# Properties predicted by machine learning (not simulated directly)

Formula & Space group & Case & Functional & Remark & Result \\
\hline
NiCuO2 & C2/m & temp. 300 K & ML-r2SCAN meta-GGA & - & isotope-pure lattice thermal conductivity (LTC) 27 W/(m·K) \\
SRu9Rh2 & P-6m2 & - & ML-r2SCAN meta-GGA & - & compression modulus 304 GPa \\
Zn2SnSiP4 & Pc & (100) slab & ML-r2SCAN+rVV10 & - & surface formation energy 0.9 J/m^2 \\
LuRh3 & Pm-3m & (221) surface & ML-r2SCAN meta-GGA & - & work function Φ 4.0 eV \\
MgAl2Si2 & P-3m1 & (01-12) slab & ML-r2SCAN meta-GGA & - & surface formation energy 0.8 J/m^2 \\
junction between Hg0.3125Mg0.6875Se0.1875Te0.8125 and InxAl1−xSb (x = 0.9375), pseudomorphic on MgTe(001) & - & - & ML-HSE06 + SOC & this method failed a lab check & valence-band offset (Hg0.3125Mg0.6875Se0.1875Te0.8125 minus In0.9375Al0.0625Sb) -1.0 eV \\
Fe6Be2N & Pmmm & - & ML-DFT (PBEsol) & - & bulk resistivity at room temperature 40 uOhm cm \\
NaTbGa2Se2S2 & P-1 & - & ML-r2SCAN meta-GGA & - & electron band mass 0.5 m_0 \\
CsKZnPH & Cmc2_1 & (010) slab & ML-r2SCAN+rVV10 & - & surface formation energy 0.3 J/m^2 \\
SiO2-SrO-GeO2 glass (32 mol% SrO and 23 mol% GeO2, balance SiO2) & - & - & ML-r2SCAN with HSE06's shift & a learned potential made the glass; this method failed a lab check & predicted band gap energy by the Tauc method 5.4 eV \\
CePaO4 & R-3m & (0001) surface & an ML model of the study of adsorption in HSE06+D4 (starting from r2SCAN's structures) & - & HSE06+D4 adsorption energy of hydrogen 0.1 eV \\
La on ZnO(000-1) & - & - & ML-r2SCAN with HSE06 band edges & this method failed a lab check & Schottky barrier to the conduction band -0.2 eV \\
La24MgTi7S48 & Cm & - & ML-HSE06 hybrid DFT & - & predicted electronic band gap 1.3 eV \\
CaZr0.25Ti0.75O3/CaZr0.75Sn0.25O3 on SrTiO3(001) & - & - & an ML model of a dielectric-dependent hybrid + SOC & this method failed a lab check & valence-band offset (CaZr0.25Ti0.75O3 minus CaZr0.75Sn0.25O3) 0.5 eV \\
LaNaO2 & R-3m & neutral O vacancy, O-rich & ML-HSE06 hybrid DFT & - & E_form 6.6 eV \\
Mo5Ge3 & I4/mcm & (100) surface & ML-r2SCAN meta-GGA & - & work function Φ 4.1 eV \\
a-Ti0.7Hf0.3O2/monolayer WSe2 & - & - & ML-r2SCAN with hybrid band edges & a learned potential made the glass; this method failed a lab check & conduction-band offset (Ti0.7Hf0.3O2 minus WSe2) 0.0 eV \\
Rb2BeBr4 & Cc & - & ML-r2SCAN+rVV10 & - & electron band mass 0.4 m_0 \\
Tl4SBr2 & I4_1/amd & - & ML-r2SCAN meta-GGA & - & ε_∞ (r2SCAN) 6.5 \\
In2O3-ZnO-Nb2O5 glass (45.5 mol% In2O3 and 3.7 mol% Nb2O5, balance ZnO) & - & - & ML-r2SCAN meta-GGA & a learned potential made the glass & low-frequency dielectric constant 16 \\
Y2O3/MgO-doped SiO2 glass (15.6 mol% Y2O3 and 6.9 mol% MgO) & - & - & ML-HSE06 hybrid DFT & a learned potential made the glass & predicted E_g (with band tails) 5.8 eV \\
AgMg(110)–wurtzite-structured BeO(10−10) interface & - & - & ML-r2SCAN+rVV10 with HSE06 band edges & - & Schottky barrier to the conduction band 4.6 eV \\
Dy2S3 & Aem2 & temp. 300 K & ML-r2SCAN meta-GGA & - & isotope-pure lattice thermal conductivity (LTC) 2.5 W/(m·K) \\
PdC8S4F12 & P2_1/c & (10-1) slab & ML-r2SCAN+D4 & - & surface formation energy 0.1 J/m^2 \\